Estimates for ideal, clean interfaces

Compound	Method	Remark	Work of interfacial separation [J/m²]
I41/amd Sn(100) on Pnma Ni2Si(001)	ML-estimated r2SCAN+rVV10	-	2.4
rhombohedral Th3N4(0001) with a cubic AlP(111)A overlayer	ML-estimated r2SCAN+rVV10	-	1.9
cubic Ca(110) with a fcc Ag(111) overlayer	ML-estimated r2SCAN+rVV10	-	1.7
P6/mmm MgB2(10-10) on Cmcm CaTi2O4(010)	ML-estimated r2SCAN+rVV10	-	3.5
orthorhombic Gd3NbO7(010) with a cubic YB12(100) overlayer	ML-estimated r2SCAN+rVV10	this method failed a lab check: work of separation	1.4
Fm-3m Al(110) on Ibam Ba2ZnAs2(010)	ML-estimated r2SCAN+rVV10	this method failed a lab check: work of separation	0.8
P63/mmc Zn(0001) on I4/mcm BaTe2(101)	ML-estimated r2SCAN+rVV10	this method failed a lab check: work of separation	1
InSe(0001) (P63/mmc) with a cubic Mg3NF3(100) overlayer	ML-estimated r2SCAN+rVV10	-	0.3
Pm-3m TiTc(111) on Fm-3m SrSe(100)	ML-estimated r2SCAN+rVV10	this method failed a lab check: work of separation	1.2
P63/mmc Tc(0001) on P-3m1 Ag2F(01-11)	ML-estimated r2SCAN+rVV10	-	2.5
trigonal SrMg2Bi2(0001) with a L10 NbIr(101) overlayer	ML-estimated r2SCAN+rVV10	this method failed a lab check: work of separation	1.8
Pm-3m LaZn(100) on F-43m ZnS(100)	ML-estimated r2SCAN+rVV10	this method failed a lab check: work of separation	2.6